Q: What does ML-r2SCAN give for Cu2ZnMo2O8 [R3]?
A: The G is 17.9 GPa.

Task: estimate the ML-HSE06 result for a-(SiO₂)₀.₈₂(MgO)₀.₁₈ (remark: a learned potential made the glass).
Answer: predicted E_gap (incl. tail states) 5.70 eV

Q: What does ML-HSE06 give for aluminum on the tin site in ordered AgSn₀.₅Ge₀.₅S₂ [Pmn2₁] (remark: further charges may be stable)?
A: The acceptor level (0/-) above E_v is 1.31 eV.

Q: What does ML-r2SCAN+U give for Al₂BaNiO₅ [P1]?
A: The G is 39.7 GPa.

Task: estimate the ML-r2SCAN result for Pd₂Sr [Fd3̄m] (remark: without LO-TO splitting).
Answer: highest optical phonon frequency at Γ 201 1/cm

Task: estimate the ML-r2SCAN with HSE06 band edges result for the GaN(101̄0)–NbPtSi interface (remark: this method failed a lab check).
Answer: φ_Bn 0.89 eV

Task: estimate the ML-r2SCAN+rVV10 with HSE06 band edges result for a MgO(100)/LaBO₃(101) heterostructure.
Answer: valence band step from the substrate to the film 0.80 eV

Q: What does ML-r2SCAN+rVV10 give for the (001) CdMnSe₂ surface [Amm2] (from the bulk band edges)?
A: The VBM depth below vacuum is 6.11 eV.

Task: estimate the ML-r2SCAN+U result for Mn₇O₁₆Si [Cmmm].
Answer: effective mass of electrons 0.99 m_e

Q: What does ML-r2SCAN+rVV10 give for TmIn₃(100) with a CaO(100) overlayer, lattice match 4 (remark: this method failed a lab check)?
A: The work per unit area to separate the interface into two free surfaces is 1.00 J/m^2.

Q: What does ML-HSE06 give for Ba₅CuO₇Os [P1̄]?
A: The predicted VBM–CBM gap is 1.69 eV.

Task: estimate the ML-r2SCAN with HSE06 band edges result for interstitial H in YVO4 [I41/a] (in the growth that favours it most) (remark: further charges may be stable).
Answer: midgap formation energy 0.36 eV

Q: What does ML-r2SCAN give for a neutral cobalt vacancy defect in CoO₈PrW₂ [P1̄] (Co-rich chemical potentials)?
A: The defect formation enthalpy ΔH_f is 0.28 eV.

Q: What does ML-HSE06 give for chlorine on the oxygen site in O₆P₂Pt [Pmna] (remark: further charges may be stable)?
A: The acceptor level (0/-) above E_v is 2.41 eV.

Task: estimate the ML-r2SCAN+rVV10 result for PSeTe₃V [Cmmm].
Answer: predicted VBM–CBM gap 0.00 eV

Q: What does ML-r2SCAN give for O₄PRu [P2₁/c]?
A: The effective mass of electrons is 5.5 m_e.

Q: What does ML-r2SCAN give for the (110) LiO₆TaTe surface [P4₂nm]?
A: The VBM depth below vacuum is 7.75 eV.

Q: What does ML-r2SCAN+rVV10 give for the Ni(111)/TiC(001) interface (remark: this method failed a lab check)?
A: The reversible work per unit area to separate the interface into two free surfaces is 3.44 J/m^2.

Task: estimate the ML-DD-RSH-CAM result for Si on As's site in As2O5 [P212121] (remark: further charges may be stable).
Answer: acceptor level (0/-) above E_v 2.24 eV

Q: What does ML-DD-RSH-CAM give for an oxygen self-interstitial in AsLa₂NbO₈ [P1̄] (remark: further charges may be stable)?
A: The donor level (+/0) above E_v is 2.33 eV.

Task: estimate the ML-r2SCAN+rVV10 result for a-N₅₀Si₄₀H₁₀ (ρ = 2.834 g/cm³) (remark: a learned potential made the glass).
Answer: elastic modulus (E) 232 GPa

Q: What does ML-r2SCAN with HSE06's shift give for amorphous Ta74Al20Ni6 oxide (remark: a learned potential made the glass; this method failed a lab check)?
A: The predicted optical band gap (Tauc) is 4.70 eV.

Task: estimate the ML-HSE06 result for amorphous Ge24As18S58 (remark: a learned potential made the glass).
Answer: predicted E_g excluding tail states 2.72 eV

Q: What does ML-r2SCAN give for Fr2RbHg2F7 [I4/mmm]?
A: The m_h* is 1.45 m_e.

Q: What does ML-r2SCAN+U give for MnNi3Pd2F18 [R-3]?
A: The effective mass of electrons is 6.1 m_e.

Q: What does ML-r2SCAN give for an IrOs/a-HfO₂ gate stack (remark: a learned potential made the glass)?
A: The work of separation with slabs frozen at the interface geometry is 2.15 J/m^2.

Task: estimate the ML-r2SCAN+rVV10 with HSE06 band edges result for Bi(0001) on YVO4(100) (zircon structure).
Answer: φ_Bn 0.33 eV

Q: What does ML-r2SCAN+rVV10 give for O₃SbSc [R3̄] (temperature: 300)?
A: The lattice contribution to the thermal conductivity at 300 K (directional average, single isotope per element, r2SCAN + BTE) is 14.0 W/(m·K).

Q: What does ML-r2SCAN give for a-(SiO₂)₀.₆₈₈(SrO)₀.₁₇₂(Y₂O₃)₀.₀₇₅(MgO)₀.₀₆₅ (remark: a learned potential made the glass)?
A: The predicted E_gap (incl. tail states) is 4.56 eV.

Q: What does ML-r2SCAN give for AsAuC₂Sc₄ [P6̄m2]?
A: The formation energy is -0.86 eV atom⁻¹.

Task: estimate the ML-HSE06 + spin-orbit coupling result for the Al₀.₁₂₅Ga₀.₈₇₅As₀.₄₃₇₅Sb₀.₅₆₂₅/In₀.₆₂₅Al₀.₃₇₅As₀.₈₁₂₅P₀.₁₈₇₅ heterojunction, pseudomorphic on InP(110) (remark: this method failed a lab check).
Answer: valence band step from the second layer to the first layer 0.66 eV

Q: What does ML-r2SCAN+rVV10 with HSE06 band edges give for a CaWO₄(001)/Cu₂ZnGeS₄(001) heterostructure?
A: The valence band step from the substrate to the film is -3.64 eV.